Q: What does ML-DFT (r2SCAN) give for the (100) surface plane of Sr5FeSb2 [I4/mcm]?
A: The surface energy is 0.5 J/m^2.

Task: estimate the ML-DFT (r2SCAN) result for DyVO4 [P21/c].
Answer: shear elastic modulus 50 GPa

Task: estimate the ML-DFT (r2SCAN) result for Li3Sc3SnS8 [P-1] (for T = 300 K).
Answer: isotope-pure lattice thermal conductivity (LTC) 2.1 W/(m K)

Q: What does ML-r2SCAN and r2SCAN+rVV10 give for BaHgSe [P4/nmm]?
A: The electronic contribution to the dielectric constant is 9.

Q: What does ML-DFT (r2SCAN) give for the (11-22) surface plane of Ni2Be3B [P6_3/mmc]?
A: The surface energy is 2.3 J/m^2.

Task: estimate the ML-r2SCAN+rVV10 with HSE06 band edges result for Pm-3m CuAu3(111) on P-3m1 Ba5Nb4O15(0001) (remark: this method failed a lab check).
Answer: electron injection barrier 1.3 eV

Task: estimate the ML-r2SCAN+rVV10 with HSE06 band edges result for monolayer TiS3 on Pd(110) (remark: this method failed a lab check).
Answer: electron injection barrier 0.3 eV

Task: estimate the ML-DFT (r2SCAN) result for SrPd2SnSb [P4/nmm].
Answer: estimated band gap 0.0 eV

Task: estimate the ML-DD-RSH-CAM result for the point defect Zr_Sc in Sc3GaO6 [R-3] (remark: further charges may be stable).
Answer: (+1/0) level relative to the valence band maximum 6.7 eV

Task: estimate the ML-r2SCAN+rVV10 result for a cubic carbon (111)/cubic gallium arsenide (111)A stack, lattice match 4 (remark: this method failed a lab check).
Answer: work of separation 3.1 J/m^2

Task: estimate the ML-DFT (r2SCAN) result for Ca8Sn [I4/mmm].
Answer: formation energy from the elements -0.2 eV atom⁻¹

Q: What does ML-r2SCAN+rVV10 give for C21H19Cl3O4 [P1]?
A: The effective mass (holes) is 13 m0.

Task: estimate the ML-r2SCAN+rVV10 result for the (110) surface of Bi2MgS4 [Fd-3m].
Answer: surface energy 0.5 J/m^2

Q: What does ML-r2SCAN+rVV10 give for the silver (111)/titanium carbide (001) interface (remark: this method failed a lab check)?
A: The work of separation is 1.7 J/m^2.

Task: estimate the ML-HSE06+SOC result for the AlAsP (81.25% P)/gallium arsenide heterojunction grown on InP(001) (remark: this method failed a lab check).
Answer: CBO (GaAs − AlAs0.1875P0.8125) 0.0 eV

Q: What does ML-r2SCANh give for La4Si2O7S3 [I41/amd]?
A: The estimated band gap is 3.7 eV.

Q: What does ML-DFT (r2SCAN) give for NbIrZn [F-43m]?
A: The shear elastic modulus is 40 GPa.

Task: estimate the ML-DFT (r2SCAN) result for melt-quenched amorphous Si0.73La0.27OxNy (N/(N+O) = 0.32) (remark: a learned potential made the glass).
Answer: ΔEf -2.5 eV atom⁻¹

Task: estimate the ML-r2SCAN with HSE06 band edges result for silicon (110) contacted by lutetium (remark: this method failed a lab check).
Answer: electron injection barrier 0.4 eV

Q: What does ML-r2SCAN+U and HSE06 give for ZrCrAsF10 [P1]?
A: The total (electronic + ionic) dielectric constant is 7.

Q: What does ML-hybrid DFT (HSE06) give for the (101) surface plane of BaLi2Te2 [I4/mmm] (from the bulk band edges)?
A: The ionisation energy is 4.9 eV.

Task: estimate the ML-hybrid DFT (HSE06) result for Cd4SiS4Cl4 [F-43m].
Answer: estimated band gap 2.9 eV

Q: What does ML-r2SCAN+rVV10 with HSE06 band edges give for tetragonal barium triselenide (001)/rhombohedral alumina (01-12)?
A: The VBO (BaSe3 − Al2O3) is 2.2 eV.

Task: estimate the ML-DFT (r2SCAN) result for the (0001) surface plane of FrLa(SeO4)2 [P-3].
Answer: ionisation energy 6.4 eV

Q: What does ML-DFT (r2SCAN) give for scandium dissolved at low concentration in face-centered cubic rhodium metal?
A: The dissolution energy from the elemental solute is -2.4 eV.

Q: What does ML-r2SCAN on a learned potential's paths give for Ba vacancy hopping in BaBiO(BO3) [Pnma] (ion charge: 2, path: the easiest)?
A: The migration energy is 2.5 eV.

Task: estimate the ML-r2SCAN+U result for CaMn4O5 [I4/m].
Answer: effective mass (holes) 2.8 m0

Q: What does ML-DFT (r2SCAN) give for LaNiPt4 [P6/mmm]?
A: The estimated band gap is 0.0 eV.

Q: What does ML-r2SCAN+rVV10 give for melt-quenched amorphous As27Ge30P6Te37 (remark: a learned potential made the glass)?
A: The E-modulus is 28 GPa.

Task: estimate the ML-r2SCAN+rVV10 result for Fr4Br3F [C222].
Answer: electron band mass 0.4 m0

Q: What does ML-DFT (r2SCAN) give for dirhodium phosphide [I-43m] (remark: without LO-TO splitting)?
A: The maximum zone-center phonon frequency (no LO-TO splitting) is 373 cm⁻¹.

Task: estimate the ML-r2SCAN+rVV10 with HSE06 band edges result for the tetragonal zirconium monosulfide (001)/orthorhombic indium phosphate (001) contact (remark: this method failed a lab check).
Answer: electron injection barrier 1.4 eV